Estimates for ideal, clean interfaces

Within ML-r2SCAN+rVV10, P63/mmc CrSb(10-10)/P63/mmc InGaO3(11-20) (remark: this method failed a lab check: work of separation) is found to have an interface separation energy of 1.1 J/m^2.
Within ML-r2SCAN+rVV10, Pm-3m SrMg(111) on P63mc MoN(11-20) is found to have an interface separation energy of 2.6 J/m^2.
Within ML-r2SCAN+rVV10, Fd-3m SrPd2(100) on R-3m KLuS2(0001) (remark: this method failed a lab check: work of separation) is found to have an interface separation energy of 0.98 J/m^2.
P63/m Nb3S4(10-10)/Pmmn TaNi3(010) was studied in ML-r2SCAN+rVV10, where its interface separation energy equals 2.6 J/m^2.
Within ML-r2SCAN+rVV10, P63/mmc Dy(10-10)/I4/m Hf5Te4(110) is found to have an interface separation energy of 1.69 J/m^2.
Im-3m Li(110)/Pna21 BiInO3(100) was studied in ML-r2SCAN+rVV10 (remark: this method failed a lab check: work of separation), where its interface separation energy equals 2.41 J/m^2.
I4/mmm TiH2(112) on I4/mmm La2BiO2(103) was studied in ML-r2SCAN+rVV10, where its interface separation energy equals 1.55 J/m^2.
Within ML-r2SCAN+rVV10, Fm-3m LaBi(100)/P42/nmc HgI2(001) (remark: this method failed a lab check: work of separation) is found to have an interface separation energy of 0.61 J/m^2.
I4/mcm Zr2Ni(101) on Fm-3m Pt(100) was studied in ML-r2SCAN+rVV10, where its interface separation energy equals 6.07 J/m^2.
Im-3m W(110)/R-3c CaCO3(0001) was studied in ML-r2SCAN+rVV10 (remark: this method failed a lab check: work of separation), where its interface separation energy equals 1.03 J/m^2.
Fm-3m CaO(100)/I-42m Cu2ZnSiTe4(110) was studied in ML-r2SCAN+rVV10, where its interface separation energy equals 0.55 J/m^2.
P-421c Pd4Se(001)/Pm-3m PrCd(100) was studied in ML-r2SCAN+rVV10, where its interface separation energy equals 4.08 J/m^2.
P4/mmm NbRu(110)/C2 Ni5Ge3(100) was studied in ML-r2SCAN+rVV10, where its interface separation energy equals 4.25 J/m^2.
P63mc AlN(11-20)/Pnma LaBO3(101) was studied in ML-r2SCAN+rVV10, where its interface separation energy equals 1.44 J/m^2.
Within ML-r2SCAN+rVV10, Im-3m Na(100)/P42/mnm CrO2(100) is found to have an interface separation energy of 2.13 J/m^2.
Within ML-r2SCAN+rVV10, P4/n SrBr2(100)/R-3 CrI3(0001) is found to have an interface separation energy of 0.24 J/m^2.
I4/mcm W2B(001)/P-6m2 ZrTe(11-20) was studied in ML-r2SCAN+rVV10, where its interface separation energy equals 2.78 J/m^2.
Within ML-r2SCAN+rVV10, Pm-3m ErMg(111)/P63/mmc WB2(0001) is found to have an interface separation energy of 4.3 J/m^2.
Within ML-r2SCAN+rVV10, Cmcm BaPd(010)/Pm-3m CsCl(110) (remark: this method failed a lab check: work of separation) is found to have an interface separation energy of 0.3 J/m^2.
P4/mmm MnGa(001)/I4/mmm Pr2O2Te(101) was studied in ML-r2SCAN+rVV10 (remark: this method failed a lab check: work of separation), where its interface separation energy equals 1.18 J/m^2.
Pm-3m Ni3Si(111)/Fm-3m Ag(111) was studied in ML-r2SCAN+rVV10, where its interface separation energy equals 2.73 J/m^2.
I4/m Hf5Te4(110)/Pm-3m RuAl(111) was studied in ML-r2SCAN+rVV10, where its interface separation energy equals 2.87 J/m^2.
P42/n Hf3Ge(110)/P63/mmc Tm(0001) was studied in ML-r2SCAN+rVV10, where its interface separation energy equals 3.06 J/m^2.
Pm-3m YB6(110) on C2/m HgCdO2(11-1) was studied in ML-r2SCAN+rVV10 (remark: this method failed a lab check: work of separation), where its interface separation energy equals 2.16 J/m^2.
Zr(0001) on BaO(001) (rock salt structure) was studied in ML-r2SCAN+rVV10 (remark: this method failed a lab check: a work of adhesion's change between two substrates), where its work of interfacial separation per unit area equals 1.6 J/m^2.
Within ML-r2SCAN+rVV10, P63/mmc Hf2S(0001)/R-3m NaScO2(10-11) (remark: this method failed a lab check: work of separation) is found to have an interface separation energy of 1.84 J/m^2.
Within ML-r2SCAN+rVV10, P63/mmc Ti2GaN(10-10)/Pm-3m HfRu(100) is found to have an interface separation energy of 2.87 J/m^2.
Within ML-r2SCAN+rVV10, P42/mnm IrO2(101)/Fd-3m ZrW2(111) is found to have an interface separation energy of 5.97 J/m^2.
Within ML-r2SCAN+rVV10, Pm-3m YZn(100) on P63/mmc Tm(0001) is found to have an interface separation energy of 2.65 J/m^2.
Pm-3m YMg(110)/Pm-3m Sr3BiN(110) was studied in ML-r2SCAN+rVV10 (remark: this method failed a lab check: work of separation), where its interface separation energy equals 0.96 J/m^2.
the Hf(0001)–CaCO3(10−14) interface was studied in ML-r2SCAN+rVV10 (remark: this method failed a lab check: a work of adhesion's change between two substrates), where its work of interfacial separation per unit area equals 1.03 J/m^2.
Within ML-r2SCAN+rVV10, Fm-3m Ag(111)/I4/mmm Ca2ZnN2(001) (remark: this method failed a lab check: work of separation) is found to have an interface separation energy of 0.89 J/m^2.